Estimates from a network trained on simulations for known or invented materials:

C4H4AgF4N2ZrO in Cmce; ML-HSE06; optical dielectric constant: 2.75
yttrium copper scandium sulfide (YCu8Sc7S16) in R-3m; ML-r2SCANh; optical dielectric constant: 7.52
lanthanum yttrium molybdenum nitride (LaYMo2N6) in Pbca; ML-HSE06; optical dielectric constant: 7.15
ZnPtSe3 in R3c; ML-r2SCAN; r2SCAN high-frequency relative permittivity: 19.3
Rb2SeBr4Cl2 in I4/mmm; ML-r2SCAN; r2SCAN high-frequency relative permittivity: 4.34
Mn2Pr2O3S2 in I4/mmm; ML-HSE06; optical dielectric constant: 5.45
bismuth niobium oxide (BiNbO4) in C2/c; ML-r2SCAN; r2SCAN high-frequency relative permittivity: 6.10
TiPbGeO6 in P-1; ML-HSE06; optical dielectric constant: 5.14